Estimates for ideal, clean interfaces

- TaB2 (10-12) with an YIr2 (110) overlayer: ML-r²SCAN+rVV10 work of separation 4.27 J/m²
- triclinic HfZrO4 (001) [baddeleyite (001)] with a Sr (0001) overlayer: ML-r²SCAN+rVV10 (remark: this method failed a lab check: work of separation) work of separation 1.42 J/m²
- Cu3NbS4 (100) with a NdPt2 (100) overlayer: ML-r²SCAN+rVV10 (remark: this method failed a lab check: work of separation) work of separation 1.85 J/m²
- Pm-3m YPd3(111) on P63/mmc Ti(0001): ML-r²SCAN+rVV10 work of separation 4.14 J/m²
- Cu2ZnSiTe4 (001) with a TbTe (100) overlayer: ML-r²SCAN+rVV10 (remark: this method failed a lab check: work of separation) work of separation 0.91 J/m²
- VB (010) with a CoSn (10-10) overlayer: ML-r²SCAN+rVV10 work of separation 3.85 J/m²
- AlAs (110) with a Pt2Ge (10-10) overlayer: ML-r²SCAN+rVV10 (remark: this method failed a lab check: work of separation) work of separation 2.01 J/m²
- ScB2 (10-11) with a SiTe2 (10-10) overlayer: ML-r²SCAN+rVV10 work of separation 1.57 J/m²